Neural-network predictions for possibly hypothetical materials (not simulated directly):

Formula, Space group, Method, Result
La2GaTe, "P-43n, cubic", "ML-r2SCAN, quasi-harmonic to first order", mean linear thermal expansion coefficient at 300 K from r2SCAN 12.2 ppm/°C
Ir2ZrIn, "I4/mmm, tetragonal", "ML-r2SCAN, quasi-harmonic to first order", mean linear thermal expansion coefficient at 300 K from r2SCAN 8.0 ppm/°C
calcium antimonide, "P-3m1, trigonal", ML-r2SCAN, average linear thermal expansion coefficient at 300 K 15.2 ppm/°C
YThCo2, "I41md, tetragonal", "ML-r2SCAN, quasi-harmonic to first order", mean linear thermal expansion coefficient at 300 K from r2SCAN 9.2 ppm/°C
CaIr, "R-3m, rhombohedral", "ML-r2SCAN, quasi-harmonic to first order", mean linear thermal expansion coefficient at 300 K from r2SCAN 10.9 ppm/°C
Al2SbN, "Cmmm, orthorhombic", ML-r2SCAN, average linear thermal expansion coefficient at 300 K 6.3 ppm/°C
ordered In0.75Ga0.25Se, "P3m1, trigonal", "ML-r2SCAN, quasi-harmonic to first order", mean linear thermal expansion coefficient at 300 K from r2SCAN 10.3 ppm/°C
Ni3In, Cmmm, "ML-r2SCAN, quasi-harmonic to first order", mean linear thermal expansion coefficient at 300 K from r2SCAN 13.2 ppm/°C
niobium monocarbide, "Fm-3m, cubic", "ML-r2SCAN, quasi-harmonic to first order", mean linear thermal expansion coefficient at 300 K from r2SCAN 6.5 ppm/°C
Ga3Po3Pd14S16, "P4mm, tetragonal", ML-r2SCAN+rVV10, average linear thermal expansion coefficient at 300 K 7.1 ppm/°C
Ga6MoO12, R-3, "ML-r2SCAN, quasi-harmonic to first order", mean linear thermal expansion coefficient at 300 K from r2SCAN 10.1 ppm/°C
Hf5InSn3, "P63/mcm, hexagonal", "ML-r2SCAN, quasi-harmonic to first order", mean linear thermal expansion coefficient at 300 K from r2SCAN 9.2 ppm/°C